formula  symmetry  case  functional  remark  result
CdAl3Sb5  I41/a  neutral Al vacancy, Al-rich  ML-r2SCAN+rVV10  -  formation enthalpy 1.88 eV
cubic CaF₂(110) on a ferroelectric orthorhombic HfO₂(100) substrate  -  -  ML-r2SCAN+rVV10 with HSE06 band edges  -  valence band lineup (CaF₂ measured from HfO₂) -2.19 eV
ZrRu/β-Ga₂O₃(100)  -  -  ML-r2SCAN with HSE06 band edges  this method failed a lab check  φBn 0.13 eV
C₃H₆O₂  Pnma, #62  -  ML-r2SCAN+rVV10  -  bulk modulus K 13.0 GPa
CuRuO₄  I4₁md, #109  -  ML-r²SCAN  -  formation enthalpy -0.83 eV per atom
Cs₃AlSe₃  P2₁/m, #11  -  ML-r²SCAN  -  ε_elec from r2SCAN 3.62
Y5NiZn4  P4/mmm  -  ML-PBEsol + SOC  -  electron-phonon resistivity at 300 K 42.5 μΩ·cm
amorphous Si–Mg–O–N (31.1 at.% Si, 16 at.% Mg, 2.6 at.% O and 50.3 at.% N)  -  -  ML-r2SCAN with HSE06's shift  a learned potential made the glass; this method failed a lab check  predicted Tauc bandgap Eg 4.41 eV
La₂₅Si₁₁Y₁.₉O₆₂.₂ glass  -  -  an ML model of a learned potential  -  density (d) 5.30 g cm⁻³
Ba₂ZnSc(BO₃)₃  Pca2₁, #29  (1 2 0) facet, from the bulk band edges  ML-HSE  -  IP 6.85 eV
C₈H₁₄Br₂N₂O₂  P2₁/c, #14  -  ML-r2SCAN+rVV10  -  formation enthalpy -0.32 eV per atom
descloizite (PbZnVO₄(OH))  -  -  ML-r²SCAN  -  predicted band-gap energy 3.12 eV
MgTi2O5  Pmmn  (101) surface  ML-GGA-PBEsol  -  specific surface energy 0.83 J/m2
film of tetragonal ZrS(001) on 6H SiC(10-10)  -  -  ML-r2SCAN+rVV10  this method failed a lab check  ideal work of separation 2.10 J/m2
Na2MgCd2Te4  Ibam  -  ML-HSE  -  predicted band-gap energy 2.26 eV
crystalline Ru3Al on amorphous HfSiO4 with 4.5 O/nm² between them  -  -  ML-r²SCAN  a learned potential made the glass  unrelaxed W_sep 1.32 J/m2